Properties predicted by machine learning for materials that may not exist (not simulated directly):

- PdCa₂F₆ (Cmce, #64): ML-hybrid DFT (HSE06) electronic dielectric constant 2.4
- Ti(0001) on MgAl2O4(001) (spinel structure): ML-r2SCAN+rVV10 with HSE06 band edges Schottky barrier Φn 2.2 eV
- AlSbS₄O₁₂ (P2₁/c, #14): ML-DFT (r2SCAN) shear elastic modulus 27 GPa
- Pd₅Sb₂(010) slab (Ibam, #72): ML-RPBE OH adsorption energy using the revised PBE functional of Hammer, Hansen and Nørskov 0.8 eV
- amorphous Hf₂₁C₇Se₇₂: ML-r2SCAN with HSE06's shift (remark: a learned potential made the glass; this method failed a lab check) estimated Tauc gap energy ET 1.8 eV
- fresnoite (TiBa₂Si₂O₈), gallium-on-silicon substitution: ML-r2SCAN with HSE06 band edges (remark: further charges may be stable) (0/-) defect level above the top of the valence band 1.5 eV
- KTaO₃/SrZr₀.₂₅Ti₀.₇₅O₃ heterojunction on SrTiO₃(001): an ML model of a dielectric-dependent hybrid + SOC (remark: this method failed a lab check) hole barrier from KTaO₃ into SrZr₀.₂₅Ti₀.₇₅O₃ -0.2 eV
- IrSc₆Br₁₀(001) slab (P1̄, #2): ML-r2SCAN+rVV10 specific surface energy 0.1 J m-2
- LiNaB₂Te₄ (I4̄, #82): an ML model of an optimally tuned hybrid with spin-orbit coupling estimated band gap 2.4 eV
- Mo₂N (001) grown on AlAsO₄ (011̄2): ML-r2SCAN+rVV10 (remark: this method failed a lab check) work of separation 2.1 J m-2
- Zn₇RhLa₂ (P4̄m2, #115): ML-DFT (r2SCAN) shear elastic modulus 18 GPa
- ordered Ti₀.₅Zr₀.₅N(170) slab (Cmcm, #63): an ML model of the study of adsorption in HSE06+D4 (starting from r2SCAN's structures) H adsorption energy (HSE06+D4) -0.6 eV
- C₁₀H₁₀N₄O₂ (C2/c, #15), N and H on each other's sites, charge: 0: ML-DFT (r2SCAN) antisite pair formation energy (nearby sites) 0.5 eV
- SrBi4Ru4O15 (I4/mmm): ML-hybrid DFT (HSE06) estimated band gap 0.0 eV
- largely disordered Tl/a-Al₂O₃ interface, with 2 interfacial O atoms per nm²: ML-DFT (r2SCAN) (remark: a learned potential made the glass; this method failed a lab check) effective metal work function 4.5 eV
- Nb₃Ge (100) on top of Al₅C₃N (0001): ML-r2SCAN+rVV10 with HSE06 band edges (remark: this method failed a lab check) Schottky barrier Φn 0.6 eV